Estimated by a model fitted to DFT

* monoclinic Ga2O3, H_i-Mo_Ga: ML-predicted HSE06 complex binding energy (energy released on pairing) for (Mo_Ga–H_i)[+4] formed from Mo_Ga[+3] + H_i[+1] -0.99 eV
* monoclinic ZrO2 in P21/c, Re on Zr's site next to Te on O's site: ML-predicted HSE06 complex binding energy (energy released on pairing) for Fermi energy at the conduction band edge 1.27 eV
* sapphire (Al2O3), W_Al-Nb_Al: ML-estimated HSE06 (remark: shallow levels aren't counted) (+1/+2) CTL above the VBM 4.36 eV
* alpha-quartz SiO2, Sn_Si-Sn_Si: ML-HSE06 complex binding energy (energy released on pairing) for Fermi energy at the conduction band edge -0.32 eV
* CaF2 in Fm-3m, V_F-Y_Ca: ML-estimated HSE06 (remark: shallow levels aren't counted) (0/+1) CTL above the VBM 7.47 eV
* monoclinic HfO2, Cu_i-W_Hf: ML-predicted HSE06 complex binding energy (energy released on pairing) for Fermi energy at mid-gap 0.16 eV
* c-Si, Te_Si-Ag_Si: estimated HSE06 complex binding energy (energy released on pairing) for (Ag_Si–Te_Si)[+2] formed from Ag_Si[0] + Te_Si[+2] 0.98 eV
* c-In2O3, Zr_In-Ca_In: ML-HSE06 complex binding energy (energy released on pairing) for (Ca_In–Zr_In)[+1] formed from Ca_In[0] + Zr_In[+1] 0.25 eV
* zinc-blende GaAs in F-43m, Y_i diffusion, +3 charge state: ML-r2SCAN migration barrier 1.65 eV
* wurtzite AlN in P63mc, Sn on Al's site next to a vacancy of N: estimated HSE06 complex binding energy (energy released on pairing) for Fermi energy at mid-gap 0.47 eV
* zinc-blende InP in F-43m, Cr_i-N_P: ML-estimated HSE06 complex binding energy (energy released on pairing) for Fermi energy at the conduction band edge 0.36 eV
* tungstenite (WS2) in P63/mmc, Zr_W-Zn_W: ML-estimated HSE06 complex binding energy (energy released on pairing) for (Zn_W–Zr_W)[−2] formed from Zn_W[−1] + Zr_W[−1] 0.31 eV
* cubic AlAs, V_As-Ti_Al: ML-estimated HSE06 (remark: shallow levels aren't counted) (0/+1) CTL above the VBM 0.93 eV
* ordered zinc-blende In0.5Ga0.5As in P-4m2, Sn_i diffusion, neutral: ML-estimated r2SCAN migration barrier 0.58 eV
* ordered Hf0.5Zr0.5O2 in Pc, Ta_Zr-B_Zr, an ordered alloy: ML-HSE06 complex binding energy (energy released on pairing) for (B_Zr–Ta_Zr)[−2] formed from B_Zr[−1] + Ta_Zr[−1] 0.29 eV
* zinc-blende GaP in F-43m, V_P-Sr_Ga: surrogate HSE06 (remark: shallow levels aren't counted) (0/+2) CTL above the VBM 0.49 eV